Machine-learning estimates, not calculations

[ML-r2SCAN+rVV10] Fd-3m YRh2(111) on Fm-3m Li2Te(111) (remark: this method failed a lab check: work of separation): work of separation W_sep = 1.47 J/m^2
[ML-r2SCAN+rVV10] Fm-3m Co2MnGa (100)/P42/nmc mercuric iodide (001) junction (remark: this method failed a lab check: work of separation): work of separation W_sep = 1.3 J/m^2